Estimated by a model fitted to DFT

| formula | space group | system | theory | remark | result |
|---|---|---|---|---|---|
| w-AlN | - | $\mathrm{C_{N}}$-$\mathrm{P_{N}}$ pair | estimated HSE06 hybrid DFT | - | binding energy of the complex (energy cost of separating the pair) for neutral defects 0.54 eV |
| 4H-SiC | No. 186 | $\mathrm{As_{Si}}$-$\mathrm{Zr_{Si}}$ pair | surrogate HSE06 hybrid DFT | - | binding energy of the complex (energy cost of separating the pair) for $\mathrm{As_{Si}}^{1+}$ + $\mathrm{Zr_{Si}}^{0}$ -> ($\mathrm{As_{Si}}$-$\mathrm{Zr_{Si}}$)$^{1+}$ 0.01 eV |
| wurtzite GaN | No. 186 | $\mathrm{C_{Ga}}$-$\mathrm{F_{N}}$ pair | ML-HSE06 hybrid DFT | shallow levels aren't counted | donor level (1+/0) below E$_c$ 0.03 eV |
| zinc-blende InP | F-43m | P on In's site next to Sr on In's site | ML-HSE06 hybrid DFT | shallow levels aren't counted | acceptor level (0/1-) below E$_c$ 0.03 eV |
| zinc-blende GaP | - | $\mathrm{Al_{Ga}}$-$\mathrm{Be_{Ga}}$ pair | ML-estimated HSE06 hybrid DFT | - | binding energy of the complex (energy cost of separating the pair) for $\mathrm{Al_{Ga}}^{0}$ + $\mathrm{Be_{Ga}}^{1-}$ -> ($\mathrm{Al_{Ga}}$-$\mathrm{Be_{Ga}}$)$^{1-}$ 0.01 eV |
| cubic GaAs | - | $\mathrm{Mo_{Ga}}$-$\mathrm{Co_{i}}$ pair | surrogate HSE06 hybrid DFT | - | binding energy of the complex (energy cost of separating the pair) for $\mathrm{Mo_{Ga}}^{1-}$ + $\mathrm{Co_{i}}^{1+}$ -> ($\mathrm{Mo_{Ga}}$-$\mathrm{Co_{i}}$)$^{0}$ 0.68 eV |
| monoclinic Ga$_2$O$_3$ | - | $\mathrm{Te_{O}}$-$\mathrm{Be_{i}}$ pair | surrogate HSE06 hybrid DFT | - | binding energy of the complex (energy cost of separating the pair) for Fermi level at the host's own trapped hole's level -1.62 eV |
| alpha-Al$_2$O$_3$ | - | $\mathrm{Fe_{Al}}$-$\mathrm{Co_{i}}$ pair | ML-HSE06 hybrid DFT | - | binding energy of the complex (energy cost of separating the pair) for $\mathrm{Fe_{Al}}^{0}$ + $\mathrm{Co_{i}}^{2+}$ -> ($\mathrm{Fe_{Al}}$-$\mathrm{Co_{i}}$)$^{2+}$ 0.33 eV |
| monoclinic HfO2 | P21/c | As on Hf's site next to Ba on Hf's site | ML-estimated HSE06 hybrid DFT | - | binding energy of the complex (energy cost of separating the pair) for E$_F$ at the CBM -0.71 eV |
| wurtzite BeO | - | $\mathrm{Na_{Be}}$-$\mathrm{v_{Be}}$ pair | ML-HSE06 hybrid DFT | shallow levels aren't counted | acceptor level (0/1-) above E$_v$ 1.81 eV |
| diamond cubic Si | Fd-3m | S on Si's site next to interstitial Li | ML-predicted HSE06 hybrid DFT | - | binding energy of the complex (energy cost of separating the pair) for neutral defects 0.78 eV |
| cubic diamond (C) | - | $\mathrm{B_{C}}$-$\mathrm{v_{C}}$ pair | ML-estimated HSE06 hybrid DFT | - | binding energy of the complex (energy cost of separating the pair) for E$_F$ at the CBM 1.3 eV |